# Learned estimates of DFT results for known or invented materials

crystal, space group, functional, remark, maximum zone-center phonon frequency (no LO-TO splitting) [cm-1]
strontium neodymium zinc oxide (SrNd₂ZnO₅), I4/mcm, ML-DFT-r2SCAN, without LO-TO splitting, 654
barium titanium oxide (Ba₃TiO₅), P4/ncc, ML-r2SCAN+U, without LO-TO splitting, 804